Values estimated by a neural network for known or invented materials.

Na2PbZrS4 (P2/m) by ML-r2SCAN+rVV10 => electron effective mass 0.70 mₑ
elpasolite Rb<sub>2</sub>KCrF<sub>6</sub> by ML-r2SCAN+U => electron effective mass 5.2 mₑ
Na<sub>4</sub>H<sub>2</sub>PdSe<sub>3</sub> (#36) by ML-r2SCAN meta-GGA => electron effective mass 0.68 mₑ
GdAcV<sub>2</sub>O<sub>8</sub> (#119) by ML-r2SCAN meta-GGA => electron effective mass 1.20 mₑ
Ba<sub>2</sub>SbH (#129) by ML-r2SCAN meta-GGA => electron effective mass 0.37 mₑ
Ba2IrTaO6 (C2/m) by ML-r2SCAN meta-GGA => electron effective mass 0.54 mₑ
Ca3AlP3 (Cmce) by ML-r2SCAN meta-GGA => electron effective mass 0.55 mₑ
Rb<sub>4</sub>U<sub>4</sub>Cu<sub>2</sub>Sn<sub>2</sub>Se<sub>15</sub> (#12) by ML-r2SCAN+rVV10 => electron effective mass 7.3 mₑ
SrMn<sub>2</sub>(TeO<sub>3</sub>)<sub>4</sub> (#10) by ML-r2SCAN+U => electron effective mass 3.3 mₑ
Sr<sub>3</sub>LaZr<sub>3</sub>CrN<sub>9</sub> (#15) by ML-r2SCAN meta-GGA => electron effective mass 1.09 mₑ
C6H38B2MgN18 (R-3) by ML-r2SCAN+rVV10 => electron effective mass 0.98 mₑ
K<sub>3</sub>InF<sub>6</sub> (#14) by ML-r2SCAN+rVV10 => electron effective mass 0.63 mₑ
Ga<sub>2</sub>SbOCl<sub>7</sub> (#2) by ML-r2SCAN+rVV10 => electron effective mass 3.5 mₑ
Rb<sub>3</sub>NbTe<sub>4</sub> (#217) by ML-r2SCAN+rVV10 => electron effective mass 0.87 mₑ
CsAl<sub>2</sub>I<sub>7</sub> (#65) by ML-r2SCAN meta-GGA => electron effective mass 0.82 mₑ
Na<sub>3</sub>YCo<sub>3</sub>Rh<sub>2</sub>F<sub>18</sub> (#3) by ML-r2SCAN+U => electron effective mass 15.7 mₑ
C<sub>12</sub>H<sub>11</sub>F<sub>3</sub>N<sub>6</sub> (#140) by ML-r2SCAN+rVV10 => electron effective mass 5.5 mₑ
ordered Li<sub>2</sub>Hf<sub>0.25</sub>Zr<sub>0.5</sub>Ti<sub>0.25</sub>O<sub>3</sub> (#5) by ML-r2SCAN meta-GGA => electron effective mass 3.6 mₑ
SrAu2S2 (Fddd) by ML-r2SCAN+rVV10 => electron effective mass 0.38 mₑ
CsKFe2O4 (P6322) by ML-r2SCAN+U => electron effective mass 9.1 mₑ
La3InS6 (Cmc21) by ML-r2SCAN+rVV10 => electron effective mass 1.27 mₑ
C<sub>16</sub>H<sub>10</sub>Bi<sub>4</sub> (#14) by ML-r2SCAN+rVV10 => electron effective mass 0.71 mₑ
ordered BAuSe<sub>1.5</sub>S<sub>0.5</sub> (#5) by ML-r2SCAN meta-GGA => electron effective mass 0.32 mₑ
Ti<sub>3</sub>SnO<sub>8</sub> (#65) by ML-r2SCAN+U => electron effective mass 1.07 mₑ